Calculated results with some random noise added

Within approximate HSE06, a nearest-neighbor pair of interstitial Li and an Al atom occupying a Ge site in diamond-cubic Ge [Fd-3m] is found to have a charge-neutral pair binding energy of 0.89 eV.

B on C's site next to a vacancy of C in 4H-SiC was studied in approximate HSE06, where its binding energy in the neutral charge state equals 1.54 eV.

Within approximate r2SCAN, Pt_Mo–V_Mo pair in bcc Mo is found to have a hopping barrier for long-range diffusion (in all three dimensions) of 1 eV.

Within approximate HSE06, a complex of sulfur replacing a silicon atom and selenium at a silicon site in silicon is found to have an equilibrium binding energy at the conduction band's bottom of 2.45 eV.

Within approximate HSE06, F occupying one O site in the first coordination shell of Mo substituting for In in c-In2O3 is found to have a binding energy for all-neutral constituents of -0.31 eV.

The Ca_Hf substitutional defect next to Mg at a site normally held by Hf in monoclinic HfO2 was studied in approximate HSE06 (remark: Ca_Hf–Mg_Hf(-4) may not be converged), where its binding energy (positive if they attract) (Ca_Hf(-2) + Mg_Hf(-2) → Ca_Hf–Mg_Hf(-4)) equals -1.02 eV.

Within approximate HSE06, Hf on Y's site next to Zr on Y's site in bixbyite Y2O3 is found to have a binding energy for all-neutral constituents of 0.2 eV.

Within approximate HSE06, the 1NN complex of Si occupying one Al site with one C atom in place of a host O atom in corundum (Al2O3) is found to have a pair binding energy (C_O(-2) + Si_Al(-1) → C_O–Si_Al(-3)) of 1.44 eV.

The nearest-neighbour configuration of the V_N defect and the C-on-N substitution in wurtzite AlN was studied in approximate HSE06, where its binding energy with pair and constituents neutral equals 3.08 eV.

Within approximate HSE06, the K interstitial carrying total charge +1 in rutile TiO2 is found to have a migration barrier (along [0 0 1]) of 1.46 eV.

Within approximate r2SCAN, manganese hopping via vacancies in Al [Fm-3m] (fcc, on Al's site, paired with a vacancy of Al) is found to have a long-range migration barrier (in all three dimensions) of 1.46 eV.

The V_O defect in the first coordination shell of the O vacancy in wurtzite BeO [P63mc] was studied in approximate HSE06, where its complex binding energy for total charge -1 equals 1.12 eV.

Within approximate HSE06, the 1NN complex of Al occupying one Zr site with the Si-on-Hf substitution in HfZrO4 [Pc] (an ordered alloy) is found to have a E_C − ε(0/-1) of 3.9 eV.

Interstitial oxygen paired with interstitial oxygen in crystalline InGaZnO4, with Ga and Zn ordered in rows was studied in approximate HSE06, where its binding energy for O_i(+1) + O_i(+1) → O_i–O_i(+2) equals -0.31 eV.

The 1NN complex of the Si-on-B substitution with C on the N sublattice in bulk hexagonal BN was studied in approximate HSE06, where its E(+1/0) − E_VBM equals 1.51 eV.

Within approximate HSE06, the O vacancy immediately neighbouring a single Na atom replacing Sn in α-SnO [P4/nmm] (remark: at or just beyond a band edge in HSE06) is found to have a E(+1/-1) − E_VBM of 0.53 eV.